Predictions of a model fitted to DFT for known or invented materials:

[ML-DFT-r2SCAN] ThAg2Si2 (thorium silver silicide) [P4/nmm]: optical dielectric constant (real part, 633 nm) = 4.5
[ML-DFT-r2SCAN] SrGaCuPt3Rh [P-1]: optical dielectric constant (real part, 633 nm) = -4.6